Zn2V2O7(110) on RbLuS2(0001) | ML-r2SCAN+rVV10 with HSE06 band edges | valence-band offset (Zn2V2O7 minus RbLuS2): -2.98 eV
I-42d CaGeN2(101) on F-43m VFeSb(100) | ML-r2SCAN+rVV10 with HSE06 band edges | valence-band offset (CaGeN2 minus VFeSb): -1.17 eV